Machine-learning estimates, not calculations

CuAl2-type ditungsten boride (101) with a palladium(111) overlayer / surrogate r²SCAN+rVV10 (remark: this method has passed no lab check, and failed one on pairs that react) / interface separation energy 4.8 J m⁻²
YPt₂(111) [Fd-3m] covered by dizirconium silicide (001) [I4/mcm] / surrogate r²SCAN+rVV10 / work of separation per unit area 4.1 J m⁻²
indium phosphide (111)B [F-43m] covered by nickel(111) [Fm-3m] / surrogate r²SCAN+rVV10 (remark: this method failed a lab check: work of separation) / work of separation per unit area 2.9 J m⁻²
I4/mmm SrGa4(112) on I-4 Ni3P(100) / surrogate r²SCAN+rVV10 / work of separation per unit area 2.5 J m⁻²
Ge₄As₂Te₇(0001) [R-3m] covered by tungsten disulfide (0001) [P6₃/mmc] / surrogate r²SCAN+rVV10 / work of separation per unit area 0.3 J m⁻²
X1 oxyorthosilicate-type lanthanum oxyorthosilicate (−101) with a cerium(001) overlayer / surrogate r²SCAN+rVV10 (remark: this method failed a lab check: a work of adhesion's change between two substrates) / interface separation energy 1.2 J m⁻²
Ta₅B₆(010) [Cmmm] covered by lanthanum antimonide (100) [Fm-3m] / surrogate r²SCAN+rVV10 / work of separation per unit area 2.3 J m⁻²
cadmium cyanamide (01-12) [R-3m] covered by tantalum monoboride (001) [Cmcm] / surrogate r²SCAN+rVV10 (remark: this method failed a lab check: work of separation) / work of separation per unit area 1.9 J m⁻²
CaZn₂As₂(10-11) [P-3m1] covered by Sr₃Sn₂O₇(100) [Cmcm] / surrogate r²SCAN+rVV10 / work of separation per unit area 0.9 J m⁻²
rutile-type zinc fluoride (110) with a CuZn(110) overlayer / surrogate r²SCAN+rVV10 (remark: this method failed a lab check: a work of adhesion's change between two substrates) / interface separation energy 0.6 J m⁻²
aluminum nitride (11-20) [P6₃mc] covered by LuRh₂(110) [Fd-3m] / surrogate r²SCAN+rVV10 (remark: this method failed a lab check: work of separation) / work of separation per unit area 2.4 J m⁻²
Sr₃Ti₂O₇(001) [I4/mmm] covered by K₂Pt(111) [Fm-3m] / surrogate r²SCAN+rVV10 / work of separation per unit area 0.4 J m⁻²
titanium dioxide (112) [I4₁/amd] covered by Bi₂Se₃O₁₀(100) [C2/c] / surrogate r²SCAN+rVV10 / work of separation per unit area 0.8 J m⁻²
tungsten mononitride (10-10) [P-6m2] covered by aluminum(100) [Fm-3m] / surrogate r²SCAN+rVV10 / work of separation per unit area 2.1 J m⁻²
I-4 Ni3P(110) on Fd-3m MgCu2(111) / surrogate r²SCAN+rVV10 / work of separation per unit area 2.9 J m⁻²
Al-terminated 312 MAX-type titanium aluminum carbide 312 (0001) with a beryllium(0001) overlayer / surrogate r²SCAN+rVV10 (remark: this method has passed no lab check, and failed one on pairs that react) / interface separation energy 2.6 J m⁻²
titanium disilicide (010) [Cmcm] covered by YGe(111) [Cmcm] / surrogate r²SCAN+rVV10 / work of separation per unit area 2.6 J m⁻²
Cmcm NbB(001) on Pnnm CaBr2(110) / surrogate r²SCAN+rVV10 (remark: this method failed a lab check: work of separation) / work of separation per unit area 0.7 J m⁻²
platinum diarsenide (100) [Pa-3] covered by magnesium oxide (100) [Fm-3m] / surrogate r²SCAN+rVV10 / work of separation per unit area 0.5 J m⁻²
Mo₃Ga(100) [Pm-3n] covered by Y₂BiO₂(001) [I4/mmm] / surrogate r²SCAN+rVV10 / work of separation per unit area 2.7 J m⁻²
LaMg(100) [Pm-3m] covered by titanium(0001) [P6₃/mmc] / surrogate r²SCAN+rVV10 / work of separation per unit area 2.5 J m⁻²
niobium carbide (100) [Fm-3m] covered by copper(111) [Fm-3m] / surrogate r²SCAN+rVV10 / work of separation per unit area 2.4 J m⁻²
C-terminated antiperovskite-type Ti₃AlC(111) with a rhodium(111) overlayer / surrogate r²SCAN+rVV10 (remark: this method has passed no lab check, and failed one on pairs that react) / interface separation energy 5.4 J m⁻²
CaGeN₂(001) [I-42d] covered by MgPd(111) [Pm-3m] / surrogate r²SCAN+rVV10 (remark: this method failed a lab check: work of separation) / work of separation per unit area 2.1 J m⁻²